Estimated by a model fitted to DFT

{"formula": "monoclinic HfO2", "case": "complex of nitrogen replacing an oxygen atom and tin at a hafnium site", "xc": "estimated HSE06", "charge-neutral pair binding energy [eV]": 0.31}
{"formula": "wurtzite GaN", "case": "extra, interstitial Li atom paired with interstitial Mn", "xc": "ML-HSE06", "binding energy (Fermi level at the valence band's top) [eV]": -1.13}
{"formula": "4H-SiC", "case": "Sb_Si-V_Si complex", "xc": "estimated HSE06", "remark": "shallow levels aren't counted", "E(-1/-2) − E_VBM [eV]": 2.31}
{"formula": "alpha-Al2O3", "sg": "R-3c", "case": "complex of Sr occupying one Al site and the Sr_Al substitutional defect at nearest-neighbour separation", "xc": "ML-estimated HSE06", "remark": "shallow levels aren't counted", "energy of the 0/-1 transition above the valence band top [eV]": 1.49}
{"formula": "monoclinic ZrO2", "sg": "P21/c", "case": "silicon in place of one oxygen atom next to interstitial chlorine", "xc": "estimated HSE06", "charge-conserving binding energy for Si_O(-2) + Cl_i(-1) → Si_O–Cl_i(-3) [eV]": 0.25}
{"formula": "GeO2", "sg": "P42/mnm", "case": "S on interstitial sites in the -2 charge state, rutile", "xc": "ML-estimated r2SCAN", "hopping barrier for long-range diffusion [eV]": 0.6}
{"formula": "β-Si3N4", "case": "Na-on-Si substitution adjacent to a single S atom replacing N", "xc": "ML-predicted HSE06", "remark": "shallow levels aren't counted", "thermodynamic charge transition level (+2/+1) from the valence band [eV]": 0.06}